At 300 K, cubic arsenic nitride (Fm-3m) has an ML-estimated lattice constant a of 4.41 Å.